- AlGaLi2Te4 (#82): ML-r2SCAN+rVV10 and r2SCAN elastic stiffness constant C33 42 GPa
- LaMgOZr2 (#123): ML-r2SCAN elastic stiffness constant C33 153 GPa
- Nb3S2 (#39): ML-r2SCAN elastic stiffness constant C33 238 GPa
- Ga3Pr3Pt8 (#12): ML-r2SCAN elastic stiffness constant C33 205 GPa
- CrO15Ti3V3 (#65): ML-r2SCAN+U elastic stiffness constant C33 421 GPa
- BaRh6Ge2 (P4/mmm): ML-r2SCAN elastic stiffness constant C33 109 GPa
- FeLi2MgO4 (#13): ML-r2SCAN+U elastic stiffness constant C33 256 GPa
- Er2O2Te (I4/mmm): ML-r2SCAN elastic stiffness constant C33 142 GPa
- F6HfNaTl (#163): ML-r2SCAN elastic stiffness constant C33 31 GPa
- B2Ni2Tb (#139): ML-r2SCAN elastic stiffness constant C33 228 GPa
- Ti2TaB2 (P4/mbm): ML-r2SCAN elastic stiffness constant C33 359 GPa
- AgGaSe2 (silver selenogallate) (#122): ML-r2SCAN+rVV10 and r2SCAN elastic stiffness constant C33 70 GPa
- AlCaLiN2 (#14): ML-r2SCAN elastic stiffness constant C33 246 GPa
- C8H8N6NiS2 (#14): ML-r2SCAN+rVV10 elastic stiffness constant C33 29 GPa
- AlCu4MgNi6O16 (#187): ML-r2SCAN+U elastic stiffness constant C33 339 GPa
- Bi4CuPt3 (#6): ML-r2SCAN elastic stiffness constant C33 126 GPa
- DyRhZn (#189): ML-r2SCAN elastic stiffness constant C33 145 GPa
- Ag4Ca5Sn2Zn (#65): ML-r2SCAN elastic stiffness constant C33 70 GPa
- Al2AuPd6 (#189): ML-r2SCAN elastic stiffness constant C33 193 GPa
- Ca3Pd2P3 (Cmcm): ML-r2SCAN elastic stiffness constant C33 137 GPa
- Al9Au2Sr3 (#71): ML-r2SCAN elastic stiffness constant C33 116 GPa
- Hf2O6Zr (#12): ML-r2SCAN elastic stiffness constant C33 300 GPa
- SnLa2Se2S2 (Cm): ML-r2SCAN elastic stiffness constant C33 74 GPa
- Cr2TiSnO6 (C2/c): ML-r2SCAN+U elastic stiffness constant C33 226 GPa
- Cd2PdZn (#63): ML-r2SCAN elastic stiffness constant C33 130 GPa
- B2O16Sb2Sr2TeU2 (#2): ML-r2SCAN elastic stiffness constant C33 112 GPa
- Y3BeBS7 (P-3c1): ML-r2SCAN elastic stiffness constant C33 108 GPa
- Y2PtCuO6 (P21/c): ML-r2SCAN+U elastic stiffness constant C33 249 GPa
- Cu4Pt2Y (#194): ML-r2SCAN elastic stiffness constant C33 251 GPa
- B4ReTa (#55): ML-r2SCAN elastic stiffness constant C33 571 GPa
- Hf2In4Ni2Pd2Zr (#12): ML-r2SCAN elastic stiffness constant C33 190 GPa
- CuNb2P (#11): ML-r2SCAN elastic stiffness constant C33 321 GPa